| Formula | Symmetry | System | Functional | Remark | Result |
|---|---|---|---|---|---|
| monoclinic Sc2Si2O7(010) on top of hexagonal BN(0001) | - | - | ML-r2SCAN+rVV10 with HSE06 band edges | - | VBO (film relative to the substrate) -0.26 eV |
| Hf2Cu on 4H-SiC(000-1) | - | - | ML-r2SCAN with HSE06 band edges | this method failed a lab check | ΦBn 1.00 eV |
| PbTaBiO6 | P312 | (11-20) surface | ML-r2SCAN | - | ionisation energy 6.86 eV |
| YFeWO6 | Pna21 | - | ML-r2SCAN+U and HSE06 | - | static dielectric constant κ 26.3 |